Surrogate-model predictions

4H-SiC, Bi_Si-Sn_C complex; ML-HSE06; binding energy (positive if they attract) (Bi_Si(-1) + Sn_C(0) → Bi_Si–Sn_C(-1)): 0.05 eV
wurtzite GaN (P63mc), F on N's site next to interstitial N; surrogate HSE06; binding energy (positive if they attract) (Fermi level at the conduction band's bottom): 2.24 eV